1L GaSe on an AuIn₂ (111) electrode
functional: ML-r2SCAN+rVV10
unrelaxed work of separation W_sep: 0.30 J/m^2